Estimates from a network trained on simulations (not calculations).

In5AsP4 (Cmc2_1) by ML-r²SCAN => ε_elec from r2SCAN 10.0